Estimates, from a fitted model

# ML-estimated fundamental gap [electronvolts]; ML-estimated formation enthalpy [eV/atom]
CsBa2Nd4AsSe10: 1.7 -1.87
WSe1.71Te0.29: 1.5 -0.54
Ba2P2S3O2: 3.1 -1.87
Mg3C0.02Ge1.98N2: 1.3 -0.56
ordered MnTe0.5S0.5: 2.2 -0.74
Li2ZnPbS4: 2.1 -0.91
AlAs0.1N0.9: 4.7 -1.49
TlLi0.9Cu0.1S2: 1.5 -0.65
Al2Se1.49Te1.51: 2.6 -0.90
CuGa2O4: 2.7 -1.85
K0.99SmTl0.01Te2 (space group R-3m): 2.1 -1.59
CaNa2GeS4: 3.7 -1.37
Co2PHO5: 4.0 -1.81
Hg3Rb2Ge2O8: 3.0 -1.37
CuZr1.81Mn0.19S4 (space group Fd-3m): 1.1 -1.44
HoFe0.18Cr0.82O3 (space group Pnma): 2.4 -3.14
Te5In5I: 1.0 -0.42
Nb7La8Se22: 0.49 -1.63
Sn0.91In0.09Bi2Te4: 0.24 -0.26
Al0.29In0.71P: 2.1 -0.47
GeS0.53Te0.47 (space group Pnma): 0.9 -0.24
Mn3Ba2Sb6S3O26: 3.2 -1.94
Ca2ScP0.08Sb0.92O6 (space group P21/c): 3.8 -3.08
Y2HfZrO7: 4.8 -3.87
K3Se3Bi0.5Sb0.5: 1.8 -1.07
SbP: 0.8 -0.04
SrGa2S4: 4.0 -1.39
TlPrSiS4 (space group Pbca): 2.8 -1.36
Cd3SeO6: 3.2 -1.24
Cu3NbS3.7Se0.3: 2.5 -0.70
In0.53Ga0.333Cu0.037Al0.1As: 0.9 -0.33
Tl4Ge5O12: 3.4 -1.57